- TeSO₅ (Aea2): ML-r2SCAN m_h 2.45 m_0
- cadmium indium selenide Cd₃In₄Se₉ (C2): ML-r2SCAN+rVV10 m_h 0.84 m_0
- Ni₂As₂O₇ (P3̄): ML-r2SCAN+rVV10 m_h 9.4 m_0
- potassium gadolinium niobium chloride KGdNb₆Cl₁₈ (R3): ML-r2SCAN+rVV10 m_h 6.6 m_0
- CeY₃Ag₂PbBr₂₀ (P2₁/m): ML-r2SCAN+rVV10 m_h 3.3 m_0
- C₁₂H₇Cl₂NO₆ (Pc): ML-r2SCAN+rVV10 m_h 7.8 m_0
- Na₃MgFe₂(PO₄)₃ (C2/c): ML-r2SCAN+U m_h 25.0 m_0
- P₉H₃FMg₂O₆ (C2/c): ML-r2SCAN+rVV10 m_h 3.4 m_0
- ordered Na₀.₈Li₀.₂Cl (C2/m): ML-r2SCAN m_h 3.19 m_0
- strontium hafnium tin oxide Sr₂₃Hf₄SnO₃₂ (Cmmm): ML-r2SCAN m_h 4.0 m_0
- KSi₃C₂N₇O₁₀ (P1̄): ML-r2SCAN m_h 16.2 m_0
- ordered Cs₀.₅Rb₀.₅ZrTlF₆ (P1): ML-r2SCAN m_h 7.4 m_0